| Formula | Space group | Case | Functional | Remark | Result |
|---|---|---|---|---|---|
| Mg2Be3Al10N15 | P-3m1 | (10-13) surface | ML-DFT (r2SCAN) | - | vacuum work function 5.32 eV |
| Ta5Sb4 (100) | I4/m, tetragonal | - | ML-DFT (r2SCAN) | - | γ_surf 0.99 J m-2 |
| amorphous Sn61Ta22W13Zr4 oxide | - | - | ML-r2SCAN with HSE06's shift | a learned potential made the glass; this method failed a lab check | estimated E_Tauc 3.68 eV |
| orthorhombic PdSe2(001) on top of orthorhombic ZnSiN2(010) | - | - | ML-r2SCAN+rVV10 with HSE06 band edges | - | valence band lineup (PdSe2 measured from ZnSiN2) 1.66 eV |
| cubic Si(100) on top of trigonal CaMg2Bi2(0001) | - | - | ML-r2SCAN+rVV10 with HSE06 band edges | - | valence band lineup (Si measured from CaMg2Bi2) -0.57 eV |
| bismuth indate | R3c, rhombohedral | interstitial indium (In_i), in the growth that favours it most | ML-r2SCAN with HSE06 band edges | further charges may be stable | defect formation energy at mid-gap 3.65 eV |
| RhMoTe3Se | P3m1 | - | ML-r2SCAN+rVV10 | without LO-TO splitting | highest Γ-point phonon frequency 284 1/cm |
| Sc9CuPd2O18 (0001) | R-3, rhombohedral | - | ML-DFT (r2SCAN) | - | γ_surf 1.07 J m-2 |
| Ba2Zn2As2O | C2/m, monoclinic | - | ML-DFT (r2SCAN) | - | effective mass of electrons 0.31 m0 |
| monolayer SnSe2 on CuZn(110) | - | - | ML-r2SCAN+rVV10 with HSE06 band edges | this method failed a lab check | E_c − E_F at the interface 0.28 eV |
| Al0.39Si0.31Y0.3O1.655 glass | - | - | ML-hybrid DFT (HSE06) | a learned potential made the glass | estimated energy gap including band tails 5.58 eV |
| C7H6O3S | P21/c | - | ML-r2SCAN+rVV10 | - | effective mass of electrons 4.8 m0 |